Machine-learning estimates, not calculations

the TiRe(111) (Pm-3m)/Ni$_3$Si(111) (Pm-3m) interface was studied in estimated r²SCAN+rVV10, where its separation work equals 4.4 J m-2.

Within estimated r²SCAN+rVV10, R-3m LaCuO2(01-12) on F-43m GaP(100) is found to have a separation work of 1.1 J m-2.

the Nb$_2$B$_3$(010) (Cmcm)/Mo$_3$Si(110) (Pm-3n) interface was studied in estimated r²SCAN+rVV10, where its separation work equals 4.7 J m-2.

Within estimated r²SCAN+rVV10, the ZrTe$_3$(001) (P2$_1$/m)/V$_2$C(110) (Pbcn) interface is found to have a separation work of 2.8 J m-2.

Within estimated r²SCAN+rVV10, P4/nmm CuMnAs(001) on P-31m CaSb2O6(10-12) (remark: this method failed a lab check: work of separation) is found to have a separation work of 1.8 J m-2.

the ThN(100) (Fm-3m)/K$_2$Se(110) (Fm-3m) interface was studied in estimated r²SCAN+rVV10 (remark: this method failed a lab check: work of separation), where its separation work equals 0.7 J m-2.

Within estimated r²SCAN+rVV10, the MgF$_2$(110) (P4$_2$/mnm)/RbI(110) (Fm-3m) interface is found to have a separation work of 0.4 J m-2.

Within estimated r²SCAN+rVV10, the PaAs$_2$(001) (P4/nmm)/Co$_2$AlSi$_2$(01-11) (P-3m1) interface is found to have a separation work of 1.9 J m-2.